Surrogate-model predictions

[ML-predicted HSE06] 4H-SiC, 1NN complex of the Ga-on-Si substitution with a single N interstitial (remark: shallow levels aren't counted): position of the +1/0 level above the VBM = 0.53 eV
[estimated HSE06] wurtzite AlN, Cd on Al's site next to Sn on Al's site: energy released by the reaction Cd_Al(-1) + Sn_Al(-1) → Cd_Al–Sn_Al(-2) = -0.27 eV
[ML-predicted HSE06] hexagonal La2O3 (space group P-3m1), complex of N on the O site and W substituting for La (remark: shallow levels aren't counted): transition level above valence band (+1/0) = 3.27 eV
[ML-HSE06] monoclinic HfO2 (space group P21/c), As substituting for O as a nearest neighbour of a single F interstitial (remark: shallow levels aren't counted): +1/0 thermodynamic level below the CBM = 3.24 eV
[ML-predicted HSE06] β-Ga2O3, complex of an empty Ga lattice site and substitutional Ba on the Ga site at nearest-neighbour separation: binding energy (positive if they attract) (Fermi level at the host's own trapped hole's level) = 0.39 eV
[ML-predicted r2SCAN] ZnO, Re interstitial in the +4 charge state, wurtzite: long-range migration barrier = 1.4 eV
[estimated HSE06] α-quartz SiO2, K_i-Na_i complex (remark: shallow levels aren't counted): +2/0 ionization level above the VBM = 5.13 eV
[estimated r2SCAN] Cu2O (space group Pn-3m), migration of interstitial germanium, cuprite, charge +4: migration enthalpy = 0.89 eV
[ML-HSE06] monoclinic ZrO2, one Ba atom in place of a host Zr atom and Ga on the Zr sublattice side by side: binding energy (Fermi level at mid-gap) = 0.41 eV
[ML-predicted r2SCAN] ZnSe (space group F-43m), interstitial Hf atom in the +1 charge state, zinc-blende: migration barrier = 1.45 eV
[surrogate HSE06] wurtzite BeO, Be monovacancy with Fe on the Be sublattice as its nearest neighbour: binding energy (positive if they attract) (Fe_Be(-2) + v_Be(-2) → Fe_Be–v_Be(-4)) = -1.34 eV
[ML-HSE06] rhombohedral LaAlO3, La monovacancy adjacent to a single Fe interstitial: Fermi-level-dependent binding energy at the valence band's top = 2.4 eV
[ML-predicted HSE06] bixbyite In2O3, W substituting for In directly beside the W-on-In substitution: neutral binding energy = -0.97 eV
[ML-estimated HSE06] h-BN, W_B-Fe_i complex: binding energy for E_F pinned at the conduction band's bottom = 2.31 eV
[surrogate HSE06] wurtzite GaN (space group P63mc), nearest-neighbour pair of a vacancy left by a missing Ga atom and a vacancy on the Ga sublattice: binding energy of the pair in charge state -1 = 1.04 eV
[ML-predicted HSE06] 2H-WSe2 (space group P63/mmc), Cu at a site normally held by W next to the Al-on-W substitution: binding energy for all-neutral constituents = 0.87 eV
[surrogate HSE06] tungstenite (WS2) (space group P63/mmc), nearest-neighbor pair of a H interstitial and substitutional Be on the W sublattice: complex binding energy, Be_W(-2) + H_i(+1) → Be_W–H_i(-1) = 1.99 eV
[ML-r2SCAN] WC-type TaN, substitutional Ag on the N sublattice diffusing with a N vacancy: migration barrier = 5.06 eV
[ML-estimated HSE06] cassiterite (SnO2), Br on O's site next to Fe on Sn's site (remark: shallow levels aren't counted): depth of the +2/+1 level below the CBM = 2.3 eV
[ML-r2SCAN] GeO2, diffusing Se interstitials carrying total charge -2, α-quartz: activation energy for migration = 0.56 eV
[ML-HSE06] SiGe, ordered as zinc blende (the real alloy is random), Al_Ge-V_Ge pair (remark: shallow levels aren't counted): transition level above valence band (-2/-3) = 1.08 eV
[ML-HSE06] cubic Y2O3 (space group Ia-3), complex of one Li atom in place of a host Y atom and Be at a site normally held by Y at nearest-neighbour separation: binding energy of the -1 complex = 1.2 eV
[ML-predicted HSE06] zinc-blende ZnTe, nearest-neighbor pair of Si on the Zn site and N in place of one Te atom: binding energy (positive if they attract) (N_Te(-1) + Si_Zn(0) → N_Te–Si_Zn(-1)) = 0.74 eV
[ML-estimated r2SCAN] LiTaO3 (space group R3c), Fe_int^+3, rhombohedral: long-range migration barrier = 1.93 eV